A fitted model's guesses for possibly hypothetical materials

Calculations on BiCo2O6 (space group P42/mnm, tetragonal) with ML-r2SCAN meta-GGA yield a plasma frequency of 1.33 eV. With ML-r2SCAN meta-GGA, we obtain for SrCa3Ga7 (space group R-3c, rhombohedral) a plasma frequency of 3.34 eV. Calculations on Zr2Fe2In (space group Cmmm) with ML-r2SCAN meta-GGA yield a plasma frequency of 3.73 eV. With ML-r2SCAN meta-GGA, we obtain for NaNiNpSe3 (space group Cmcm, orthorhombic) a plasma frequency of 1.46 eV.